Surrogate-model predictions

formula, functional, remark, work of separation [J/m²]
Ir(110) grown on Ir3Si4(100), ML-estimated r2SCAN+rVV10, -, 5.26
Y(0001)–Ta-terminated Ta2N(0001) (ε-Fe2N type) interface, ML-estimated r2SCAN+rVV10, "this method has passed no lab check, and failed one on pairs that react", 3.6
IrGe(101) grown on AuSn(10-10), ML-estimated r2SCAN+rVV10, -, 1.99
YMg(111) grown on MgAu(111), ML-estimated r2SCAN+rVV10, -, 2.89
Hf(0001)–Si-terminated Mo3Si(110) (A15 type) interface, ML-estimated r2SCAN+rVV10, "this method has passed no lab check, and failed one on pairs that react", 4.08
BAs(111)B grown on Li2O(111), ML-estimated r2SCAN+rVV10, -, 1.84
YFeO3(110) grown on GdScO3(110), ML-estimated r2SCAN+rVV10, -, 3.96
TbZn(100) grown on Nb3Au(100), ML-estimated r2SCAN+rVV10, -, 3.6
FeSi2(010) grown on YCrO3(110), ML-estimated r2SCAN+rVV10, -, 1.83
P-3m1 Ta2C(10-10) on P-6m2 LiPd(10-10), ML-estimated r2SCAN+rVV10, -, 4.24
Fm-3m RbCl(100) on P42/mnm MnF2(100), ML-estimated r2SCAN+rVV10, -, 0.32
IrSi(011) grown on LaH2(111), ML-estimated r2SCAN+rVV10, -, 2.41
Fm-3m Rh(100) on Pnma LaRhO3(110), ML-estimated r2SCAN+rVV10, this method failed a lab check: work of separation, 2.4
Im-3m Nb(111) on Pm-3m VIr3(111), ML-estimated r2SCAN+rVV10, -, 4.66
SrF2(110) grown on K2MgH4(001), ML-estimated r2SCAN+rVV10, -, 0.57
Nb5Si3(110) grown on cubic GeTe(110), ML-estimated r2SCAN+rVV10, this method failed a lab check: work of separation, 2.51
TaP(101) grown on VN(100), ML-estimated r2SCAN+rVV10, -, 1.68
P3112 V6C5(0001) on I4/mcm Nb5Si3(110), ML-estimated r2SCAN+rVV10, -, 5.25
Co2AlSi2(0001) grown on WN(10-12), ML-estimated r2SCAN+rVV10, -, 3.78
Pnma MoGe2(001) on Fm-3m Pt(110), ML-estimated r2SCAN+rVV10, -, 4.23
Sn(100) grown on Cs(110), ML-estimated r2SCAN+rVV10, -, 0.7
CoSi(110) grown on BiSe2(100), ML-estimated r2SCAN+rVV10, this method failed a lab check: work of separation, 1.3
YGe(001) grown on Ni(111), ML-estimated r2SCAN+rVV10, -, 2.94
hexagonal YSi2(10-11) grown on Nb2AlC(0001), ML-estimated r2SCAN+rVV10, -, 3.84